Calculated results with some random noise added

The 1NN complex of the W-on-Hf substitution with the V_O defect in monoclinic HfO2 was studied in approximate HSE06, where its fixed-charge binding energy for W_Hf(-1) + v_O(0) → W_Hf–v_O(-1) equals 0.85 eV.
Be on B's site next to Si on As's site in zinc-blende BAs was studied in approximate HSE06, where its binding energy in the neutral charge state equals -0.01 eV.
The Hf_Al substitutional defect directly beside one Si atom in place of a host Al atom in θ-Al2O3 was studied in approximate HSE06, where its energy released by the reaction Hf_Al(+1) + Si_Al(+1) → Hf_Al–Si_Al(+2) equals -0.63 eV.
F on S's site next to O on S's site in 2H-MoS2 was studied in approximate HSE06, where its binding energy (positive if they attract) (Fermi level at the valence band's top) equals -0.31 eV.
Si on Sc's site next to Si on Sc's site in cubic Sc2O3 [Ia-3] was studied in approximate HSE06, where its defect-pair binding energy for Si_Sc(-1) + Si_Sc(-1) → Si_Sc–Si_Sc(-2) equals 0.97 eV.
Titanium on the silicon site paired with a missing carbon atom in 4H-SiC was studied in approximate HSE06, where its binding energy for all-neutral constituents equals 1.38 eV.
Carbon on the phosphorus site paired with a V_P vacancy in zinc-blende InP was studied in approximate HSE06, where its binding energy of the 0 complex equals 0.49 eV.
The first-neighbour pair formed by a single C atom replacing Si and substitutional C on the Si site in α-quartz SiO2 was studied in approximate HSE06 (remark: the host may rearrange around C_Si–C_Si(-1)), where its reaction energy gain for C_Si(0) + C_Si(0) + e⁻ → C_Si–C_Si(-1) equals 0.69 eV.
Within approximate HSE06, the Cu_Ga substitutional defect with B occupying one Ga site as its nearest neighbour in zinc-blende GaAs [F-43m] is found to have a binding energy (positive if they attract) (B_Ga(0) + Cu_Ga(-1) → B_Ga–Cu_Ga(-1)) of 0.7 eV.
Within approximate HSE06, substitutional As on the Ge site and a single O vacancy on neighbouring sites in rutile GeO2 is found to have a binding energy (positive if they attract) (As_Ge(+1) + v_O(0) → As_Ge–v_O(+1)) of 1.12 eV.
Within approximate HSE06, a phosphorus atom occupying a nitrogen site beside phosphorus replacing a nitrogen atom in wurtzite GaN is found to have a neutral binding energy of 0.09 eV.
Within approximate HSE06, Ge substituting for Si with a single N interstitial as its nearest neighbour in diamond cubic Si [Fd-3m] is found to have an energy released by the reaction Ge_Si(0) + N_i(+1) → Ge_Si–N_i(+1) of -0.17 eV.